These calculated values have been blurred a little, so none is exact

crystal  space group  system  theory  remark  result
ordered Hf0.5Zr0.5O2  #7  Al at the Hf position adjacent to H in an interstitial position (Al_Hf–H_i), an ordered alloy  approximate hybrid DFT (HSE06)  -  binding energy Eb (Fermi energy at the conduction band edge, positive = bound) 0.08 eV
C  Fd-3m  Mg on C's site next to interstitial C  approximate hybrid DFT (HSE06)  Mg_C–C_i(+2) has rearranged away from the named sites  binding energy Eb (Fermi energy at the valence band edge, positive = bound) 8.25 eV
hafnium oxide (HfO2)  #29  Mg at the Hf position adjacent to a vacancy on the O sublattice (MgHf–VO)  approximate hybrid DFT (HSE06)  the host may rearrange around Mg_Hf–v_O(+2)  (2+/0) defect level below the bottom of the conduction band 4.6 eV
wurtzite gallium nitride  -  Ca at the Ga position adjacent to Fe at the Ga position (CaGa–FeGa)  approximate hybrid DFT (HSE06)  -  binding energy Eb (neutral pair from neutral constituents, positive = bound) 0.8 eV
diamond cubic silicon  -  substitutional As adjacent to Cl in an interstitial position (As_Si–Cl_i)  approximate hybrid DFT (HSE06)  -  binding energy Eb (neutral pair from neutral constituents, positive = bound) 0.76 eV
3C-silicon carbide  #216  P at the Si position adjacent to a vacancy on the Si sublattice (PSi–VSi)  approximate hybrid DFT (HSE06)  P_Si–v_Si can rearrange into a lower defect; v_Si can rearrange into a lower defect  binding energy Eb ((P_Si–V_Si)′ formed from P_Si^• + V_Si′ + e⁻, positive = bound) 0.84 eV
baddeleyite (zirconia)  -  La at the Zr position adjacent to N at the O position (LaZr–NO)  approximate hybrid DFT (HSE06)  the host may rearrange around La_Zr–N_O(+6); La_Zr–N_O(+6) may not be converged; the host may rearrange around La_Zr–N_O(+5); La_Zr–N_O(+5) may not be converged  (6+/5+) defect level above the top of the valence band 0.31 eV
diamond-cubic germanium  #227  substitutional Al adjacent to substitutional N (AlGe–NGe)  approximate hybrid DFT (HSE06)  -  binding energy Eb (neutral pair from neutral constituents, positive = bound) 1.48 eV
alpha-SnO  P4/nmm  vacancy of O next to a vacancy of Sn  approximate hybrid DFT (HSE06)  -  binding energy Eb (neutral pair from neutral constituents, positive = bound) 1.62 eV
zinc-blende aluminum arsenide  #216  Be at the Al position adjacent to O at the As position (BeAl–OAs)  approximate hybrid DFT (HSE06)  -  binding energy Eb (neutral pair from neutral constituents, positive = bound) 2.08 eV
A-lanthanum oxide  -  N at the O position adjacent to Y at the La position (NO–YLa)  approximate hybrid DFT (HSE06)  the host may rearrange around N_O–Y_La(+3); the host may rearrange around N_O(+3); N_O(+3) may not be converged  binding energy Eb ((N_O–Y_La)^••• formed from N_O^••• + Y_La^×, positive = bound) 0.46 eV
Y3Al5O12  Ia-3d  Ar migration by the interstitial mechanism, garnet, charge 0  approximate DFT (r2SCAN)  In r2SCAN a form with the displaced host atom further from the guest, or the host further rearranged, lies up to 0.5 eV below the lowest compact form  Em (3D) 0.41 eV
rock-salt magnesium oxide  -  Ti_i diffusion, charge state +4  approximate DFT (r2SCAN)  In r2SCAN another form that isn't compact lies up to 0.3 eV below the one that the barrier counts from  Em (3D) 1.94 eV
bixbyite yttrium oxide  -  S_i diffusion, charge state +2  approximate DFT (r2SCAN)  -  Em (3D) 0.94 eV
SiGe  F-43m  C migration by the interstitial mechanism, ordered zinc-blende, charge 0  approximate DFT (r2SCAN)  -  Em (3D) 1.05 eV
β-silicon nitride  -  Ge_i diffusion, charge state 0  approximate hybrid DFT (HSE06)  -  energy barrier for migration along [0 0 1] 0.16 eV